Machine-learning estimates, not calculations

Crystal  Functional  Separation work [J m⁻²]
R-3m CdCN2(01-12) deposited on I41/a SrWO4(001)  ML-r2SCAN+rVV10  0.61
P-3m1 MgCl2(0001) deposited on C2/c BeP2(11-1)  ML-r2SCAN+rVV10  0.22
Im-3m Na(111) deposited on Pm-3m FeCo(110)  ML-r2SCAN+rVV10  1.55
P42/mnm MnO2(100) deposited on P21/c SrBiO3(010)  ML-r2SCAN+rVV10  2